Approximate values: calculated results with some random noise added.

If you need the ΔE (replacing P in InP atomic layer 6, with respect to the main interface site) for sulfur sitting on arsenic or phosphorus sites where the In0.5Ga0.5As layer meets the underlying InP(001) (1.43×10¹⁴ per cm²), approximate r²SCAN gives about 0.05 eV.
When an interfacial Te_Ge or Te_Si defect in the Ge/Si(110) heterostructure (1.59×10¹⁴ per cm²) is treated with approximate r²SCAN, the energy with respect to the main interfacial site when replacing Si in the silicon interior is about 0.2 eV.
Approximate r²SCAN | In0.25Ga0.75As on GaAs(001) with F incorporated interstitially at the interface (1.56×10¹⁴ per cm²) | interstitial energy in the In0.25Ga0.75As interior with respect to the main interface site | 0.0 eV
System: P_Ge or P_Si at the Si0.5Ge0.5/Ge(001) heterointerface (1.55×10¹⁴ per cm²) (remark: the alloy is an ordered stand-in); functional: approximate r²SCAN; energy difference ΔE (Ge site in the bulk-like region of Si0.5Ge0.5 minus main interfacial site): about -0.05 eV.
Next is O as an interstitial at the interface of Si0.5Ge0.5 on Ge(001) (1.55×10¹⁴ per cm²) (remark: the alloy is an ordered stand-in), where approximate HSE06 puts the interstitial energy in the Si0.5Ge0.5 interior with respect to the main interface site at about -0.02 eV.
For the E_rel (Ge site, Si0.25Ge0.75 atomic layer 2, main interface site = 0) of As substituting for Ge or Si at the interface of Ge grown on Si0.25Ge0.75(001) (1.59×10¹⁴ per cm²) (remark: the alloy is an ordered stand-in), approximate r²SCAN yields about -0.01 eV.
